Surrogate-model predictions for known or invented materials.

[ML-DFT-HSE06] In4Se3(110) (P21/c), from the bulk band edges: ionization energy = 4.85 eV
[ML-DFT-r2SCAN] crystalline Ta3WN4 on amorphous HfO2 (remark: a learned potential made the glass; this method failed a lab check): effective work function = 4.70 eV
[ML-DFT-r2SCAN] Sc6Pd2Ga (P-31m): predicted band gap = 0.00 eV
[ML-RPBE] Y9Sn4Se10(331) (Cmmm): adsorption energy of H by RPBE = 0.02 eV
[ML-DFT-r2SCAN] CaZnF4(021) (C2/c): ionization energy = 8.02 eV
[ML-DFT-r2SCAN] largely disordered CdPt gate electrode on a-SiO2 (remark: a learned potential made the glass): unrelaxed work of separation = 0.64 J/m²
[ML-DFT-r2SCAN] Y3TbO7 (P-1), neutral Tb vacancy, Tb-rich: defect formation energy = 13.88 eV
[ML-DFT-r2SCAN] double perovskite Ba2ScSbO6: static permittivity = 20.0
[an ML model of a dielectric-dependent hybrid + spin-orbit coupling] junction between SrTiO3 and YInO3, coherently strained to (001)-oriented SrTiO3 (remark: this method failed a lab check): electron barrier from the first layer into the second = 1.37 eV
[ML-HSEsol] BeGa3As3Se (Pmn21): static permittivity = 11.1
[ML-r2SCAN+rVV10] FrScSe2 (R-3m): mean electron mass = 0.59 m_e
[ML-r2SCAN+rVV10] bilayer HfTe3 (remark: this method failed a lab check): work of separation = 0.381 J/m²
[ML-DFT-r2SCAN] SnSO3 (Pnma) (remark: without LO-TO splitting): top optical phonon = 1008 cm-1
[ML-r2SCAN on a learned potential's paths] Gd5Cu2Ge2Te7Se4 (Pmm2), vacancy-mediated Cu self-diffusion, path: the easiest: migration barrier = 0.73 eV
[ML-DFT-r2SCAN] Cu3Ir (I4/mmm): phonon-limited resistivity at 300 K = 9.8 μΩ cm
[ML-DFT-r2SCAN] Pt4InSn3(10-18) (P63/mmc): surface energy = 1.16 J/m2
[ML-DFT-HSE06] MgIrF6 (P312), interstitial F (remark: further charges may be stable): transition level above valence band (0/-1) = 1.54 eV
[ML-DFT-r2SCAN] Al (Fm-3m), dilute Y solute: heat of solution from its element = -0.67 eV
[ML-r2SCAN+rVV10] VTeSe (P21/m): bulk modulus = 33.4 GPa
[ML-r2SCAN+rVV10] amorphous B0.46Zn0.35Ti0.19O1.42 (remark: a learned potential made the glass): Young's modulus = 76 GPa
[ML-DFT-r2SCAN] Ce4Y2BeS5(131) (C2/m): surface energy = 0.73 J/m2
[ML-DFT-HSE06] Li2Ti6O13 (C2/m), point defect Cl_O (remark: further charges may be stable): transition level above valence band (+1/0) = 3.94 eV
[ML-DFT-r2SCAN] amorphous Zr65Ti35 (remark: a learned potential made the glass): density = 5.96 g/cm³
[ML-DFT-r2SCAN] RbZr2Ti10NO4 (P-4m2): bulk modulus = 110 GPa